Approximate values from a learned model

V$_{3}$Si/AlSb(110) interface
functional: ML-r2SCAN meta-GGA
interface energy: 1.23 J/m^2

Sb on H-terminated diamond(001)
functional: ML-r2SCAN meta-GGA
interface energy: 0.66 J/m^2

Ti$_{3}$Ir/Si(100) interface
functional: ML-r2SCAN meta-GGA
interface energy: 0.10 J/m^2

TaSi$_{2}$/diamond(110) interface
functional: ML-r2SCAN meta-GGA
interface energy: 4.23 J/m^2

Mg$_{2}$Er/AlN(0001) interface
functional: ML-r2SCAN meta-GGA
interface energy: 1.08 J/m^2

VPd$_{2}$/Si(111) interface, with Mo segregation
functional: ML-r2SCAN meta-GGA
interface energy: -0.48 J/m^2

MoSi$_{2}$/CdS(10$\bar{1}$0) interface
functional: ML-r2SCAN meta-GGA
interface energy: 1.85 J/m^2

Cd/ZnO(0001) interface
functional: ML-r2SCAN meta-GGA
interface energy: 0.69 J/m^2